formula & space group & system & theory & ionization potential (IP) [eV] \\
\hline
trigonal nickel cadmium magnesium oxide Ni$_{2}$CdMgO$_{4}$(0001) & P3$_{1}$21, No. 152 & - & ML-r2SCAN+U & 4.7 \\
Ge3OF4 & P213 & (110) surface & ML-r2SCAN+rVV10 & 6.5 \\
rhombohedral strontium gallium nitride SrGa$_{2}$N$_{2}$(01$\bar{1}$8) & R$\bar{3}$m, No. 166 & - & ML-r2SCAN+rVV10 & 2.8 \\
monoclinic sodium zinc aluminum nitride NaZnAl$_{2}$N$_{3}$(100) & P2$_{1}$/c, No. 14 & - & ML-r²SCAN & 3.0 \\